Rough figures, taken from calculations and perturbed at random

We ran approximate HSE06 on the (La_{Hf}–Mg_{Hf}) defect complex in polar orthorhombic HfO₂ (Pca2₁, orthorhombic) (remark: the host may rearrange around La_Hf–Mg_Hf(+1)) and found that its (+/0) defect level above the top of the valence band is 0.1 eV.
We ran approximate HSE06 on the (Ga_{Si}–Mg_{Si}) defect complex in 4H-SiC (remark: at or just beyond a band edge in HSE06) and found that its (+/0) defect level above the top of the valence band is 0.62 eV.